Sc6Te7Mo4Se5 in P-42m; ML-r2SCAN+rVV10; ω_p 1.20 eV
a-Al2O3–Mg3Ni interface; ML-r²SCAN (remark: a learned potential made the glass); unrelaxed W_sep 1.52 J m-2